Task: estimate the ML-r²SCAN+rVV10 result for Fm-3m NbN(100) grown on P4/nmm PbClF(001) (remark: this method failed a lab check).
Answer: work of separation per unit area 0.61 J/m²

Q: What does ML-r²SCAN+rVV10 give for P63/mmc C(0001) on P-3m1 As2Se(0001) (remark: this method failed a lab check)?
A: The work of separation per unit area is 0.33 J/m².

Task: estimate the ML-r²SCAN+rVV10 result for P4/mmm TaRu(111) grown on P-6m2 WC(11-20), fit 4 (remark: this method failed a lab check).
Answer: work of separation per unit area 5.39 J/m²

Task: estimate the ML-r²SCAN+rVV10 result for R-3m MgB9N(0001) on R-3m Sr3P2O8(0001) (remark: this method failed a lab check).
Answer: work of separation per unit area 0.84 J/m²

Task: estimate the ML-r²SCAN+rVV10 result for R-3 ZnPdF6(01-12) grown on P63/mmc Hf2S(0001) (remark: this method failed a lab check).
Answer: work of separation per unit area 6.49 J/m²

Task: estimate the ML-r²SCAN+rVV10 result for Imm2 Cu2GeTe3(010) grown on P42/mnm SnO2(110), fit 3 (remark: this method failed a lab check).
Answer: work of separation per unit area 0.73 J/m²

Task: estimate the ML-r²SCAN+rVV10 result for F-43m TiPtGe(110) grown on Fd-3m Ge(100) (remark: this method failed a lab check).
Answer: work of separation per unit area 2.47 J/m²

Q: What does ML-r²SCAN+rVV10 give for Fm-3m SrS(100) grown on I4/mcm Zr2Si(211) (remark: this method failed a lab check)?
A: The work of separation per unit area is 1.06 J/m².

Task: estimate the ML-r²SCAN+rVV10 result for I4/mmm K2MgH4(001) grown on I41/amd YPO4(100) (remark: this method failed a lab check).
Answer: work of separation per unit area 0.55 J/m²

Q: What does ML-r²SCAN+rVV10 give for Im-3m Nb(110) grown on Fm-3m Mg2Sn(110) (remark: this method failed a lab check)?
A: The work of separation per unit area is 2.36 J/m².

Q: What does ML-r²SCAN+rVV10 give for Pna21 ZnGeN2(010) grown on P-43m Cu3NbSe4(100) (remark: this method failed a lab check)?
A: The work of separation per unit area is 0.91 J/m².

Task: estimate the ML-r²SCAN+rVV10 result for Pm-3m RuAl(110) on P21/c Ag2SiS3(001) (remark: this method failed a lab check).
Answer: work of separation per unit area 1.56 J/m²

Q: What does ML-r²SCAN+rVV10 give for C2/m Sr2Ru3O10(10-1) grown on P4/nmm LaAgOSe(102) (remark: this method failed a lab check)?
A: The work of separation per unit area is 1.14 J/m².

Task: estimate the ML-r²SCAN+rVV10 result for Pm-3m NiAl(111) on I41/amd Mo2N(100), fit 2 (remark: this method failed a lab check).
Answer: work of separation per unit area 3.47 J/m²

Task: estimate the ML-r²SCAN+rVV10 result for Pm-3m ScAl3(110) on Fm-3m InTe(100) (remark: this method failed a lab check).
Answer: work of separation per unit area 1.50 J/m²

Task: estimate the ML-r²SCAN+rVV10 result for I4/mmm WSi2(110) grown on I4mm BaSrTi2O6(110) [perovskite (100)] (remark: this method failed a lab check).
Answer: work of separation per unit area 1.77 J/m²

Q: What does ML-r²SCAN+rVV10 give for P-3m1 Pr2O3(0001) grown on I41/a BaAu2O4(110) (remark: this method failed a lab check)?
A: The work of separation per unit area is 1.54 J/m².

Task: estimate the ML-r²SCAN+rVV10 result for R-3 Pd20Te7(01-12) grown on P3221 SiO2(10-11), fit 2 (remark: this method failed a lab check).
Answer: work of separation per unit area 1.66 J/m²

Q: What does ML-r²SCAN+rVV10 give for Imma MgB7(001) grown on I-42d AgAlTe2(110) (remark: this method failed a lab check)?
A: The work of separation per unit area is 1.48 J/m².

Task: estimate the ML-r²SCAN+rVV10 result for Fm-3m Rh(111) grown on I4/mmm Mn3Ga(001) (remark: this method failed a lab check).
Answer: work of separation per unit area 5.51 J/m²

Q: What does ML-r²SCAN+rVV10 give for Pnma SnS(100) grown on I-42m Cu2WS4(001) (remark: this method failed a lab check)?
A: The work of separation per unit area is 0.31 J/m².

Q: What does ML-r²SCAN+rVV10 give for Cmcm CsCuO(100) grown on I-42d CuBS2(101) (remark: this method failed a lab check)?
A: The work of separation per unit area is 0.85 J/m².

Q: What does ML-r²SCAN+rVV10 give for P63/mmc Mg(0001) grown on F-43m AlP(110) (remark: this method failed a lab check)?
A: The work of separation per unit area is 1.02 J/m².

Task: estimate the ML-r²SCAN+rVV10 result for P63/mmc Mo2GaC(0001) on R3m MoS2(0001) (remark: this method failed a lab check).
Answer: work of separation per unit area 2.16 J/m²